Properties predicted by machine learning for real and hypothetical materials (not calculations)

We ran ML-r²SCAN+rVV10 on CuZn(110) on top of ScN(001) (remark: this method failed a lab check) and found that its work of separation is 1.30 J/m².
When a Co2Si contact to Si(001) is calculated with ML-r²SCAN with HSE06 band edges (remark: this method failed a lab check), the electron barrier is 0.59 eV.
When Cu3Au(111) on top of MgGa2O4(001) is calculated with ML-r²SCAN+rVV10 (remark: this method failed a lab check), the work of separation is 0.82 J/m².
When Se49W28Sb23 glass is calculated with ML-r²SCAN+rVV10 (remark: a learned potential made the glass), the density is 7.43 g/cm³.
When ZnV2Se6 (Cmc21) is calculated with ML-r²SCANh, the energy of formation is -0.72 eV/atom.
When Mg on In's site in InP (P63mc) is calculated with an ML model of the study of a defect (r²SCAN, against HSE06's band edges) (remark: further charges may be stable), the defect's formation energy in mid-gap, under the growth that favours it is 0.41 eV.
When Ag3PO4(110) [P-43n] on a GeTe(11-20) [R3m] substrate is calculated with ML-r²SCAN+rVV10 with HSE06 band edges, the valence offset (film less substrate) is -1.50 eV.
When Ca3Ti2O7(100) [Cmc21] deposited on LaCrO3(100) [Pnma] is calculated with ML-r²SCAN+rVV10 (remark: this method failed a lab check), the work of separation is 1.77 J/m².
When a (301)-oriented surface of MgZnAl (Imma) is calculated with ML-RPBE, the adsorption energy of CO by RPBE is -0.48 eV.
When (CH6N3)(N3O4) (P-1) is calculated with ML-r²SCAN+rVV10, the mean electron mass is 10.0 m_e.
When SrGdTaMoO6 (R3) is calculated with ML-r2SCAN meta-GGA, the mean electron mass is 2.09 m_e.
We ran ML-r2SCAN meta-GGA on Si in dilute solid solution in aluminum and found that its heat of solution from its element is 0.66 eV.
We ran ML-r2SCAN meta-GGA on a (110)-oriented surface of NbAgRu (Imma) and found that its surface energy is 1.73 J/m2.
We ran ML-r²SCAN with HSE06 band edges on F on O's site in Bi6Ti3SeO18 (P1) (remark: further charges may be stable) and found that its transition level above valence band (+1/0) is 2.80 eV.
When Ca3Ga2O6 (R-3) is calculated with ML-r²SCANh (remark: without LO-TO splitting), the top optical phonon is 764 cm-1.
When amorphous Ga62Mg33Ta5 oxynitride with 8% N is calculated with an ML model of a learned potential, the density is 4.24 g/cm³.
We ran ML-r²SCAN+rVV10 on Cu4TeS3 (Pmn21) and found that its energy of formation is -0.18 eV/atom.
We ran ML-r2SCAN meta-GGA on Sc5Sn3 on InGaAs2(001) and found that its interface energy is -0.84 J/m².
We ran ML-r²SCAN with HSE06 band edges on an interstitial H atom in BeB9 (P21/c) (remark: further charges may be stable) and found that its transition level above valence band (+1/0) is 1.82 eV.
We ran ML-HSE06 hybrid DFT on Ag2MnGeS4 (I-4) and found that its electronic permittivity is 5.79.
When KRbRu4O12 (C2/c) is calculated with ML-r2SCAN meta-GGA, the bulk modulus is 66 GPa.
When La3Ru9B2As (P-3m1) is calculated with ML-r2SCAN meta-GGA, the plasma frequency is 2.86 eV.
When Al2O3-Ta2O5-SiO2 glass (33.3 mol% SiO2 and 29.2 mol% Ta2O5, balance Al2O3) is calculated with an ML model of a learned potential, the density is 4.48 g/cm³.
When the (112) surface of BiOsPO (P4/nmm) is calculated with ML-r2SCAN meta-GGA, the work function is 4.32 eV.
When amorphous Zr54Ti25Ge21 oxide is calculated with ML-r2SCAN meta-GGA (remark: a learned potential made the glass), the static dielectric constant is 19.8.
When Au3Al4 (R3m) is calculated with ML-r2SCAN meta-GGA, the plasma frequency is 5.81 eV.
We ran ML-r2SCAN meta-GGA on a (20-1)-oriented surface of ErLaBe2O5 (C2) (remark: 4f levels left out) and found that its ionization energy is 5.56 eV.
We ran an ML model of a dielectric-dependent hybrid with spin–orbit coupling on the LaScO3/LaSc0.25Al0.75O3 heterojunction grown on Ba0.5Pb0.5ZrO3(001) (remark: this method failed a lab check) and found that its hole barrier from the first layer into the second is -0.11 eV.
When Y2HfNbP4 (P2/m) is calculated with ML-r2SCAN meta-GGA, the plasma frequency is 4.05 eV.
When Y5Sb2Po13 (P4/mmm) is calculated with ML-r2SCAN meta-GGA, the bulk modulus is 43.8 GPa.
When K2Te(111) [Fm-3m] deposited on MgO(100) [Fm-3m] is calculated with ML-r²SCAN+rVV10 (remark: this method failed a lab check), the work of separation is 0.24 J/m².
When Be(0001) on CaCO3(10−14) (calcite structure) is calculated with ML-r²SCAN+rVV10 (remark: this method failed a lab check), the work of separation is 0.55 J/m².